# Learned estimates of DFT results for materials that may not exist

## RuZn₃/AlN (101̄0) interface
ML-r²SCAN results
interface energy: 2.1 J/m²

## ZrC/AlGaN₂ (0001) interface
ML-r²SCAN results
interface energy: 0.3 J/m²